crystal  symmetry  theory  result
monoclinic Li$_{2}$CuF$_{4}$  P2$_{1}$/c, No. 14  ML-r²SCAN and HSE06  electronic permittivity 2.1
rhombohedral Cr$_{2}$SnBr$_{2}$  R$\bar{3}$m, No. 166  ML-HSE06+D3  predicted band gap 0.0 eV